Estimates, from a fitted model

Columns: ML-estimated lattice constant c [Å]; ML-estimated mean atomic volume [Å³]; ML-estimated total thermal conductivity [W/(m K)]; ML-estimated Debye temperature [K]; ML-estimated ΔH_f [eV/atom]
TmGe0.15Si1.85Pt2 (I4/mmm, #139) 10.10 16.76 18 242 -1.03
KBaSb (P-62m) 6.28 40.1 1.0 175 -0.92
TaGaY (P63/mmc) 8.26 21.2 10 290 -0.45
Eu3As6N8O6 (P-3, #147) 6.23 14.22 5.4 329 -1.02
BaTiTeO6 (P312) 5.83 14.86 3.4 370 -2.48
LiZnTmP2O11 (P61, #169) 11.28 13.17 1.7 424 -2.25
CrGeBiO6 (P42nm, #102) 6.62 12.03 2.6 413 -1.73
MgMnPt2Bi2 (I-42d, #122) 9.38 21.6 1.5 179 -0.43